{"formula": "monoclinic PdCoBi2O6", "sg": "P2_1/c", "xc": "ML-HSE06", "predicted bandgap energy [eV]": 1.7}
{"formula": "Cr5B2", "sg": "I4/mcm", "xc": "ML-PBEsol", "predicted bandgap energy [eV]": 0.0}
{"formula": "rhombohedral MgZn3Pt4O12", "sg": "R-3", "case": "T/K = 300", "xc": "ML-r2SCAN", "phonon thermal conductivity of the isotopically pure crystal [W m-1 K-1]": 15}
{"formula": "interface of LaGa0.75Sc0.25O3 with PbZrO3 on a (001) NdScO3 substrate", "xc": "an ML model of a dielectric-dependent hybrid with spin–orbit coupling", "remark": "this method failed a lab check", "ΔEc (PbZrO3 relative to LaGa0.75Sc0.25O3) [eV]": -2.1}
{"formula": "orthorhombic Ge4SeS3", "sg": "Pmn2_1", "xc": "ML-r2SCAN and r2SCAN+rVV10", "ion-clamped dielectric constant": 17}
{"formula": "MoP on 4H-SiC(000-1)", "xc": "ML-r2SCAN", "specific interfacial energy [J/m2]": 1.6}
{"formula": "interface of β-Al1.25Ga0.75O3 with β-Al1.25In0.5Ga0.25O3 on a (001) β-Al0.5Ga1.5O3 substrate", "xc": "an ML model of a dielectric-dependent hybrid with spin–orbit coupling", "remark": "this method failed a lab check", "ΔEc (β-Al1.25In0.5Ga0.25O3 relative to β-Al1.25Ga0.75O3) [eV]": -0.7}
{"formula": "β-AlGaO3/β-Al1.5In0.5O3 on β-Ga2O3(010)", "xc": "an ML model of a dielectric-dependent hybrid with spin–orbit coupling", "remark": "this method failed a lab check", "ΔEv (β-AlGaO3 relative to β-Al1.5In0.5O3) [eV]": 0.2}